Estimates from a network trained on simulations (not first-principles results)

With ML-r2SCAN, we obtain for Ru3Sn [C2/m] a net moment of 0.000 μB/atom. Calculations on SrCr$_6$Ge$_6$ [#47] with ML-r2SCAN yield a net moment of 0.001 μB/atom.